Surrogate-model predictions

compound & functional & remark & work of separation W$_{sep}$ [J/m²] \\
\hline
Os(0001)/N-ended antiperovskite-structured Ti$_3$AlN(111) interface & ML-predicted r2SCAN+rVV10 & this method has passed no lab check, and failed one on pairs that react & 4.54 \\
hexagonal VP(10$\bar{1}$0) deposited on CrB-type TaB(010) & ML-predicted r2SCAN+rVV10 & - & 4.75 \\
hexagonal MnAs(10$\bar{1}$0) deposited on cubic Si(100) & ML-predicted r2SCAN+rVV10 & this method failed a lab check: work of separation & 1.92 \\
monoclinic Ni$_5$Ge$_3$(110) deposited on hexagonal ZnO(10$\bar{1}$0) & ML-predicted r2SCAN+rVV10 & this method failed a lab check: work of separation & 2 \\
rhombohedral HgIn(11$\bar{2}$0) deposited on hexagonal TiB$_2$(10$\bar{1}$2) & ML-predicted r2SCAN+rVV10 & - & 2.24 \\
cubic CdS(110) deposited on rhombohedral RbTbS$_2$(10$\bar{1}$4) & ML-predicted r2SCAN+rVV10 & - & 0.65 \\
Pmn21 Cu2CdGeS4(010) on R-3m MgCN2(01-12) & ML-predicted r2SCAN+rVV10 & - & 0.34 \\
K(110)/rock salt-structured VN(110) interface & ML-predicted r2SCAN+rVV10 & this method has passed no lab check, and failed one on pairs that react & 1.12 \\
TaN(10$\bar{1}$0) [P$\bar{6}$2m] deposited on cubic SrTl(110) & ML-predicted r2SCAN+rVV10 & - & 2.47 \\
Al(001)/wurtzite-structured BeO(10$\bar{1}$0) interface & ML-predicted r2SCAN+rVV10 & this method failed a lab check: a work of adhesion's change between two substrates & 0.41 \\
hexagonal MoC(10$\bar{1}$0) deposited on fluorite-type HgF$_2$(110) & ML-predicted r2SCAN+rVV10 & this method failed a lab check: work of separation & 1.54 \\
Cu$_3$Au(111)/wurtzite-structured ZnO(11$\bar{2}$0) interface & ML-predicted r2SCAN+rVV10 & this method failed a lab check: a work of adhesion's change between two substrates & 1.33 \\